Compound & Functional & Remark & Electron Schottky barrier [eV] \\
\hline
HfC on Ga2AsSb(001) & ML-r²SCAN with HSE06 band edges & this method failed a lab check & 0.02 \\
Ti3Cu4 on 3C-SiC(001) & ML-r²SCAN with HSE06 band edges & this method failed a lab check & 0.21 \\
LaTe on Si(111) & ML-r²SCAN with HSE06 band edges & this method failed a lab check & 0.52 \\
Ti$_2$Pd$_3$/InAs (001) contact & ML-r²SCAN with HSE06 band edges & this method failed a lab check & -0.37 \\
PtBi/4H-SiC (000-1) contact & ML-r²SCAN with HSE06 band edges & this method failed a lab check & 1.25 \\
WIr$_3$/ZnS (001) contact & ML-r²SCAN with HSE06 band edges & this method failed a lab check & 1.30 \\
La$_3$S$_4$/Si (001) contact, with interfacial As & ML-r²SCAN with HSE06 band edges & this method failed a lab check & 0.15 \\
Hf$_2$Si/GaP (001) contact & ML-r²SCAN with HSE06 band edges & this method failed a lab check & 1.02 \\
VPt$_3$/α-Ga$_2$O$_3$ (0001) contact & ML-r²SCAN with HSE06 band edges & this method failed a lab check & 0.99 \\
Au$_3$In/Ge (001) contact & ML-r²SCAN with HSE06 band edges & this method failed a lab check & 0.68 \\
CaSi$_2$/diamond (001) contact & ML-r²SCAN with HSE06 band edges & this method failed a lab check & 4.42 \\
Pt2Ge on c-BN(110) & ML-r²SCAN with HSE06 band edges & this method failed a lab check & 2.85 \\
Gd$_5$Si$_3$/GaAs (001) contact & ML-r²SCAN with HSE06 band edges & this method failed a lab check; 4f levels left out & 0.30 \\
PdBi$_2$/AlSb (110) contact & ML-r²SCAN with HSE06 band edges & this method failed a lab check & 1.03 \\
Rh$_2$P/InGaAs$_2$ (001) contact & ML-r²SCAN with HSE06 band edges & this method failed a lab check & -0.01 \\
Mo3S4 on In2AsP(110) & ML-r²SCAN with HSE06 band edges & this method failed a lab check & -0.05 \\
IrO2 on β-Ga2O3(100) & ML-r²SCAN with HSE06 band edges & this method failed a lab check & 1.74 \\
ScGe/diamond (001) contact & ML-r²SCAN with HSE06 band edges & this method failed a lab check & 4.04 \\
IrSn$_2$/H-terminated diamond (111) contact & ML-r²SCAN with HSE06 band edges & this method failed a lab check & 4.82 \\
ZrPd$_3$/GaN (10-10) contact & ML-r²SCAN with HSE06 band edges & this method failed a lab check & 0.93 \\
HfMo$_2$/SiGe (110) contact & ML-r²SCAN with HSE06 band edges & this method failed a lab check & 0.54 \\
LaIr$_5$/Ge (111) contact & ML-r²SCAN with HSE06 band edges & this method failed a lab check & 0.59 \\
Ti$_2$Cu$_3$/6H-SiC (0001) contact & ML-r²SCAN with HSE06 band edges & this method failed a lab check & 0.95 \\
Be$_4$B/6H-SiC (000-1) contact & ML-r²SCAN with HSE06 band edges & this method failed a lab check & 1.68 \\
VRh/AlSb (110) contact & ML-r²SCAN with HSE06 band edges & this method failed a lab check & 0.95 \\
Zr$_3$Si$_2$/AlGaN$_2$ (0001) contact & ML-r²SCAN with HSE06 band edges & this method failed a lab check & 0.79 \\
NbIr/Si (001) contact, with interfacial Mg & ML-r²SCAN with HSE06 band edges & this method failed a lab check & 0.48 \\
WSi$_2$/AlGaAs$_2$ (110) contact & ML-r²SCAN with HSE06 band edges & this method failed a lab check & 0.85 \\
ScGa3 on ZnO(0001) & ML-r²SCAN with HSE06 band edges & this method failed a lab check & -0.71 \\
LaB6 on Si(110) & ML-r²SCAN with HSE06 band edges & this method failed a lab check & 0.43 \\
PdCoO$_2$/SiGe (001) contact & ML-r²SCAN with HSE06 band edges & this method failed a lab check & 0.53 \\
ZrB$_2$/SiGe (110) contact & ML-r²SCAN with HSE06 band edges & this method failed a lab check & 0.61 \\